Surrogate-model predictions

Compound; Theory; Remark; Separation work [J/m²]
Pm-3m ScAl3(110) on Pm-3m HfRu(110); ML-estimated r2SCAN+rVV10; -; 3.22
TaRu(111) (P4/mmm)/Pd3S(111) (Cmcm) interface; ML-estimated r2SCAN+rVV10; -; 4.57
R-3 CaSnF6(01-12) on R-3 CaPdF6(01-12); ML-estimated r2SCAN+rVV10; -; 0.94
P63mc AlN(0001)A on Pnnm FeAs2(001); ML-estimated r2SCAN+rVV10; -; 2.24
Mo3Si(100) (Pm-3n)/Ag(110) (Fm-3m) interface; ML-estimated r2SCAN+rVV10; -; 2.57
ErMg(110) (Pm-3m)/YMg(100) (Pm-3m) interface; ML-estimated r2SCAN+rVV10; -; 2
ZrH2(112) (I4/mmm)/Pd2Si(10-10) (P-62m) interface; ML-estimated r2SCAN+rVV10; -; 2.73
Pt(100) (Fm-3m)/Sr3SiO(010) (Pnma) interface; ML-estimated r2SCAN+rVV10; this method failed a lab check: work of separation; 2.28
CrB(111) (Cmcm)/FePt(101) (P4/mmm) interface; ML-estimated r2SCAN+rVV10; -; 3.89
PdTe2(0001) (P-3m1)/SnS2(0001) (P-3m1) interface; ML-estimated r2SCAN+rVV10; this method failed a lab check: work of separation; 0.26
I-4 Ni3P(110) on Pm-3m PrHg(110); ML-estimated r2SCAN+rVV10; -; 2.48
SnF4(001) (I4/mmm)/Ba2MgWO6(100) (Fm-3m) interface; ML-estimated r2SCAN+rVV10; -; 0.68